orthorhombic Tc7Ni9 (space group Pbam) / ML-DFT (r2SCAN) / predicted E_gap: 0.0 eV
interface between amorphous Zr0.6P0.4O1.8 and 4H-SiC / ML-r2SCAN with hybrid band edges (remark: a learned potential made the glass; this method failed a lab check) / conduction band offset (Zr0.6P0.4O1.8 relative to 4H-SiC): 1.5 eV